Learned estimates of DFT results for materials that may not exist (not simulated directly):

| compound | theory | remark | ΦBn [eV] |
|---|---|---|---|
| TiSi(001)/trigonal GeO2(10-10) | ML-r2SCAN+rVV10 with HSE06 band edges | this method failed a lab check | 0.99 |
| PtAl(111)/MgS(100) | ML-r2SCAN+rVV10 with HSE06 band edges | this method failed a lab check | 1.54 |
| Fm-3m Al(100) on Pca21 ZrO2(110) | ML-r2SCAN+rVV10 with HSE06 band edges | this method failed a lab check | 1.06 |
| CuSe2(010)/CoSb3(110) | ML-r2SCAN+rVV10 with HSE06 band edges | this method failed a lab check | 0.69 |